Formula & Symmetry & Theory & Estimated band-gap energy [eV] \\
\hline
cubic Ir$_{2}$ZnGa & Fm$\bar{3}$m, cubic & ML-r²SCAN & 0.00 \\
SrK2Ga2 & P4/nmm & ML-r²SCAN & 0.00 \\
trigonal AuPd$_{2}$Pa$_{6}$ & P$\bar{3}$m1, trigonal & ML-r²SCAN & 0.00 \\
rhombohedral Zr$_{2}$TiC$_{2}$ & R3m, rhombohedral & ML-r²SCAN & 0.00 \\
monoclinic Mg$_{2}$PaN$_{3}$ & C2/m, monoclinic & ML-r²SCAN & 2.28 \\
hexagonal Y$_{12}$GaS$_{10}$O & P6$_{3}$mc, hexagonal & ML-r²SCAN & 0.00 \\
Sc8MnAg2 & C2/m & ML-r²SCAN & 0.00 \\
orthorhombic Pb$_{2}$InVO$_{6}$ & Cmmm, orthorhombic & ML-r²SCAN & 1.94 \\
rhombohedral La$_{6}$AgPd & R$\bar{3}$, rhombohedral & ML-r²SCAN & 0.00 \\
triclinic Zn$_{3}$Bi$_{4}$Te$_{9}$Au$_{9}$Se$_{3}$ & P$\bar{1}$, triclinic & ML-r2SCAN+rVV10 & 0.00 \\
rhombohedral CaMn$_{4}$O$_{8}$ & R$\bar{3}$m, rhombohedral & ML-r2SCANh & 1.24 \\
hexagonal LaHf$_{3}$N$_{4}$ & P6$_{3}$/mmc, hexagonal & ML-PBEsol & 0.00 \\
ZnN4H8Te & P21 & ML-r2SCAN+rVV10 & 3.31 \\
Li3Yb6Ni5Bi4H2O20 & P-4m2 & ML-r2SCAN+U & 0.00 \\
Y2V4Cu3Pd6 & Pc & ML-r²SCAN & 0.00 \\
monoclinic Sr$_{3}$PtSn$_{3}$ & C2/m, monoclinic & ML-r²SCAN & 0.00 \\